Estimated by a model fitted to DFT

The Co-Pd pair (Co_{i}–Pd_{Si}) in diamond cubic Si was studied in ML-HSE06, where its E_bind (neutral pair from neutral constituents, positive means attraction) equals 1.2 eV.
The vacancy-Ti pair (VN–TiB) in hexagonal BN was studied in surrogate HSE06, where its E_bind (Ti_{B}^0 + Vac_{N}^+ → (Ti_{B}–Vac_{N})^+, positive means attraction) equals 2.92 eV.
The Si-Li pair (SiO–LiY) in cubic Y2O3 was studied in ML-predicted HSE06, where its E_bind (Fermi level at the conduction band minimum, positive means attraction) equals -0.66 eV.
Within ML-estimated HSE06, the Te-Na pair (TeO–NaZn) in ZnGaInO4 (P2/m) (ordered alloy) is found to have an E_bind (Na_{Zn}^- + Te_{O}^2+ → (Na_{Zn}–Te_{O})^+, positive means attraction) of 1.37 eV.
Within surrogate HSE06, Ta on Ga's site next to interstitial H in CuAu-I ordered InGaAs2 (P-4m2) (an ordered alloy) is found to have an E_bind (Ta_{Ga}^+ + H_{i}^+ → (Ta_{Ga}–H_{i})^2+, positive means attraction) of -0.15 eV.
The O-Be pair (O_{i}–Be_{i}) in ZrHfO4 (Pc) (ordered alloy) was studied in surrogate HSE06, where its E_bind (Fermi level at the host's own trapped hole's level, positive means attraction) equals -0.91 eV.
Within estimated HSE06, Br on Si's site next to interstitial N in zinc-blende SiGe (F-43m) (an ordered alloy) is found to have an E_bind (neutral pair from neutral constituents, positive means attraction) of 1.29 eV.
The Se-N pair (SeSb–NSb) in zinc-blende GaSb (F-43m) was studied in ML-estimated HSE06, where its E_bind (Fermi level at the conduction band minimum, positive means attraction) equals 0.12 eV.
The N-C pair (N_{i}–C_{i}) in θ-Al2O3 was studied in ML-HSE06, where its E_bind (C_{i}^+ + N_{i}^+ → (C_{i}–N_{i})^2+, positive means attraction) equals 1.31 eV.
Within estimated HSE06, the Ba-As pair (BaC–AsC) in diamond (C) is found to have an E_bind (Fermi level in the middle of the gap, positive means attraction) of 2.05 eV.
The Li-B pair (Li_{i}–B_{Hf}) in HfO2 (Pca2_1) was studied in estimated HSE06, where its E_bind (Fermi level at the host's own trapped hole's level, positive means attraction) equals 0.93 eV.
Br on As's site next to W on Ga's site in zinc-blende GaAs (F-43m) was studied in ML-estimated HSE06, where its E_bind (Br_{As}^2+ + W_{Ga}^+ → (Br_{As}–W_{Ga})^3+, positive means attraction) equals -0.15 eV.
Within estimated HSE06, Ga on Al's site next to Ti on La's site in rhombohedral LaAlO3 (R-3c) is found to have an E_bind (Fermi level at the valence band maximum, positive means attraction) of 0.03 eV.
Mg on W's site next to Mn on W's site in 2H-WS2 (P63/mmc) was studied in surrogate HSE06, where its E_bind (Mg_{W}^2- + Mn_{W}^0 → (Mg_{W}–Mn_{W})^2-, positive means attraction) equals 0.8 eV.
Ge on Zn's site next to Hf on Zn's site in wurtzite ZnO (P63mc) was studied in ML-predicted HSE06, where its E_bind (Ge_{Zn}^0 + Hf_{Zn}^2+ → (Ge_{Zn}–Hf_{Zn})^2+, positive means attraction) equals 0.23 eV.
Within ML-estimated HSE06, the Na-Cu pair (Na_{i}–Cu_{i}) in tetragonal GeO2 is found to have an E_bind (neutral pair from neutral constituents, positive means attraction) of 0.57 eV.
Within ML-predicted HSE06, the Mn-Au pair (MnSi–AuC) in 3C-SiC is found to have an E_bind (Au_{C}^0 + Mn_{Si}^0 → (Au_{C}–Mn_{Si})^0, positive means attraction) of 2.1 eV.
The H-Ba pair (H_{i}–Ba_{Si}) in HfSiO4 (I4_1/amd) was studied in ML-predicted HSE06, where its E_bind (Ba_{Si}^+ + H_{i}^+ → (Ba_{Si}–H_{i})^2+, positive means attraction) equals 0.87 eV.
Within ML-estimated HSE06, P on In's site next to Ti on In's site in zinc-blende InP (F-43m) is found to have an E_bind (Fermi level in the middle of the gap, positive means attraction) of -0.26 eV.
Within ML-predicted HSE06, Al on In's site next to Na on In's site in bixbyite In2O3 (Ia-3) is found to have an E_bind (Al_{In}^0 + Na_{In}^0 → (Al_{In}–Na_{In})^0, positive means attraction) of 0.57 eV.
Within ML-estimated HSE06, the Lu-F pair (LuMg–FO) in rock-salt MgO is found to have an E_bind (Fermi level in the middle of the gap, positive means attraction) of -0.64 eV.
Within estimated HSE06, the W-Mn pair (WGa–MnGa) in wurtzite GaN (P6_3mc) is found to have an E_bind (Fermi level in the middle of the gap, positive means attraction) of 1.27 eV.
The S-B pair (SO–BBe) in alpha-BeO was studied in ML-estimated HSE06, where its E_bind (Fermi level at the conduction band minimum, positive means attraction) equals 0.82 eV.
The Fe-As pair (Fe_{i}–As_{Ge}) in diamond-cubic Ge (Fd-3m) was studied in estimated HSE06, where its E_bind (neutral pair from neutral constituents, positive means attraction) equals 0.04 eV.
Within ML-predicted HSE06, Ti on Zr's site next to interstitial Li in monoclinic ZrO2 (P21/c) is found to have an E_bind (Ti_{Zr}^- + Li_{i}^0 → (Ti_{Zr}–Li_{i})^-, positive means attraction) of 0.81 eV.
Within ML-estimated HSE06, the Li-Cl pair (LiCd–ClTe) in zinc-blende CdTe is found to have an E_bind (Cl_{Te}^+ + Li_{Cd}^- → (Cl_{Te}–Li_{Cd})^0, positive means attraction) of 0.66 eV.
The Y-Mg pair (YGa–MgGa) in cubic GaP was studied in estimated HSE06, where its E_bind (Mg_{Ga}^- + Y_{Ga}^0 → (Mg_{Ga}–Y_{Ga})^-, positive means attraction) equals 0 eV.
Mo on Zr's site next to N on O's site in ZrSiO4 (I41/amd) was studied in estimated HSE06, where its E_bind (Mo_{Zr}^0 + N_{O}^- → (Mo_{Zr}–N_{O})^-, positive means attraction) equals 0.39 eV.
Within ML-HSE06, the Mg-Ca pair (MgSi–CaSi) in α-quartz SiO2 (P3_221) is found to have an E_bind (neutral pair from neutral constituents, positive means attraction) of 3.9 eV.
Within estimated HSE06, the P-Fe pair (PO–FeGa) in monoclinic Ga2O3 is found to have an E_bind (neutral pair from neutral constituents, positive means attraction) of 0.36 eV.
Within ML-predicted HSE06, the Fe-C pair (Fe_{i}–C_{O}) in romarchite (SnO) is found to have an E_bind (C_{O}^0 + Fe_{i}^2+ → (C_{O}–Fe_{i})^2+, positive means attraction) of 0.94 eV.
Within ML-estimated HSE06, the Hf-Ga pair (HfSi–GaN) in β-Si3N4 is found to have an E_bind (Ga_{N}^- + Hf_{Si}^- → (Ga_{N}–Hf_{Si})^2-, positive means attraction) of 0.85 eV.